Estimates for ideal, clean interfaces

ML-r²SCAN+rVV10 predicts that a ZnAl2O4(100)/SrTiO3(110) junction has a work of separation of 2.8 J/m².
ML-r²SCAN+rVV10 gives a Fe3Al(110)/ZnGa2O4(110) junction (remark: this method failed a lab check: work of separation) a work of separation of 2.5 J/m².
ML-r²SCAN+rVV10 gives a ZrSi2(010)/Bi2Te3(0001) junction (remark: this method failed a lab check: work of separation) a work of separation of 1.4 J/m².
ML-r²SCAN+rVV10 gives an Ir(111) coating on Sc2Si2O7(110) (remark: this method failed a lab check: a work of adhesion's change between two substrates) a work of separation of 1 J/m².
ML-r²SCAN+rVV10 predicts that a NiB(110)/RbLuSe2(0001) junction (remark: this method failed a lab check: work of separation) has a work of separation of 0.5 J/m².
ML-r²SCAN+rVV10 gives P21/m HfTe3(001) on F-43m ZnS(100) (remark: this method failed a lab check: work of separation) a work of separation of 0.4 J/m².
ML-r²SCAN+rVV10 gives a PtSb(10-11)/α-W(111) junction a work of separation of 3.9 J/m².
ML-r²SCAN+rVV10 predicts that Pm-3m HfRu(110) on R-3m SrCN2(01-12) (remark: this method failed a lab check: work of separation) has a work of separation of 1.2 J/m².
ML-r²SCAN+rVV10 predicts that P-3m1 Co2AlSi2(01-11) on R-3m RbLaO2(10-14) (remark: this method failed a lab check: work of separation) has a work of separation of 0.5 J/m².
ML-r²SCAN+rVV10 gives a Nb2C(100)/Ca3SnO(100) junction (remark: this method failed a lab check: work of separation) a work of separation of 1.7 J/m².
ML-r²SCAN+rVV10 gives a Sc2S3(001)/La2SiO5(100) junction a work of separation of 0.9 J/m².
ML-r²SCAN+rVV10 gives a TaN(11-20) [P-6m2]/ScNi2(110) junction a work of separation of 4.2 J/m².
ML-r²SCAN+rVV10 gives a Fe(111)/Sr2Si(100) junction (remark: this method failed a lab check: work of separation) a work of separation of 1.9 J/m².
ML-r²SCAN+rVV10 gives a RuAl(110) coating on α-silicon nitride-structured Si3N4(0001) (remark: this method failed its lab check) a work of separation of 2.2 J/m².
ML-r²SCAN+rVV10 gives a Pt(100)/In(101) junction a work of separation of 3.9 J/m².
ML-r²SCAN+rVV10 predicts that P21/c MoO2(010) on Cmcm ScSi(010) has a work of separation of 2.3 J/m².